Machine-learning estimates, not calculations

a cubic TmMg(110)/tetragonal Hf₂Ge(101) stack was studied in ML-predicted r2SCAN+rVV10, where its W_sep equals 2.6 J m-2. Cmcm ZrGe2(010) on Fm-3m NaCl(110) was studied in ML-predicted r2SCAN+rVV10 (remark: this method failed a lab check: work of separation), where its W_sep equals 0.4 J m-2. a cubic Laves phase LuIr₂(111)/hexagonal SrPd₅(112̄1) stack was studied in ML-predicted r2SCAN+rVV10, where its W_sep equals 3.6 J m-2. Within ML-predicted r2SCAN+rVV10, Rh(111) on MgSiN2(100) (β-NaFeO2 structure) (remark: this method failed its lab check) is found to have a W_sep of 2.6 J m-2. Im-3m W(100) on I4/mcm CoSn2(110) was studied in ML-predicted r2SCAN+rVV10, where its W_sep equals 3.8 J m-2. Pbcn BiVO4(010) on P-3m1 HfSe2(0001) was studied in ML-predicted r2SCAN+rVV10, where its W_sep equals 0.2 J m-2. Within ML-predicted r2SCAN+rVV10, an orthorhombic K₂PtS₂(011)/rhombohedral NaYS₂(101̄4) stack is found to have a W_sep of 0.4 J m-2. P4/nmm PbClF(001) on Fm-3m RbCl(100) was studied in ML-predicted r2SCAN+rVV10, where its W_sep equals 0.2 J m-2. Within ML-predicted r2SCAN+rVV10, a B2 TmTl(100)/hexagonal PtSb(101̄1) stack is found to have a W_sep of 3.4 J m-2. a cubic BaNbO₃(100)/orthorhombic PdSe₂(001) stack was studied in ML-predicted r2SCAN+rVV10 (remark: this method failed a lab check: work of separation), where its W_sep equals 1.4 J m-2. P-6m2 NbN(10-11) on Cmm2 V2MoO8(010) was studied in ML-predicted r2SCAN+rVV10 (remark: this method failed a lab check: work of separation), where its W_sep equals 4.1 J m-2. Within ML-predicted r2SCAN+rVV10, an orthorhombic Si₂N₂O(110)/SiO₂(110) (I4̄2d) stack is found to have a W_sep of 4.1 J m-2. Within ML-predicted r2SCAN+rVV10, an A15 Cr₃Si(100)/hexagonal YSi₂(101̄0) stack is found to have a W_sep of 3.5 J m-2. a full-Heusler Co₂MnAl(111)/hexagonal Ti₂GaC(0001) stack was studied in ML-predicted r2SCAN+rVV10, where its W_sep equals 4.8 J m-2. I41md TaP(001) on P4/mmm CoPt(101) was studied in ML-predicted r2SCAN+rVV10, where its W_sep equals 5.1 J m-2. a trigonal Ni₂In₃(0001)/hexagonal Ru₇B₃(0001) stack was studied in ML-predicted r2SCAN+rVV10, where its W_sep equals 3.4 J m-2.